Machine-learning estimates, not calculations

- cubic lanthanum(111)/PtSn(10-10) junction: estimated r²SCAN+rVV10 ideal work of separation (W_sep) 2.68 J/m²
- hafnium diboride (11-20)/scandium aluminate (001) junction: estimated r²SCAN+rVV10 (remark: this method failed a lab check: work of separation) ideal work of separation (W_sep) 2.91 J/m²
- iron(110) on a rhenium diboride-type rhenium diboride (11−20) substrate: estimated r²SCAN+rVV10 (remark: this method has passed no lab check, and failed one on pairs that react) separation work 4.84 J/m²
- Cmcm ZrSi(010) on I4/mmm Na2HgO2(001): estimated r²SCAN+rVV10 (remark: this method failed a lab check: work of separation) ideal work of separation (W_sep) 0.4 J/m²
- palladium silicide (11-21)/titanium(10-10) junction: estimated r²SCAN+rVV10 ideal work of separation (W_sep) 4.18 J/m²
- lanthanum oxyfluoride (100)/TiPtGe(100) junction: estimated r²SCAN+rVV10 ideal work of separation (W_sep) 1.32 J/m²
- ruthenium(10-11)/copper gallium diselenide (101) junction: estimated r²SCAN+rVV10 (remark: this method failed a lab check: work of separation) ideal work of separation (W_sep) 2.32 J/m²
- TbZn(110)/molybdenum diphosphide (111) junction: estimated r²SCAN+rVV10 ideal work of separation (W_sep) 2.91 J/m²
- YZn(100)/cubic lead titanate (100) junction: estimated r²SCAN+rVV10 (remark: this method failed a lab check: work of separation) ideal work of separation (W_sep) 2.99 J/m²
- P-3m1 Co2AlSi2(11-20) on Fm-3m SrSe(100): estimated r²SCAN+rVV10 (remark: this method failed a lab check: work of separation) ideal work of separation (W_sep) 0.79 J/m²
- Fm-3m Fe3Al(100) on P-421c Pd4Se(110): estimated r²SCAN+rVV10 ideal work of separation (W_sep) 4.17 J/m²
- titanium carbide (100)/trichromium silicide (100) junction: estimated r²SCAN+rVV10 ideal work of separation (W_sep) 4.07 J/m²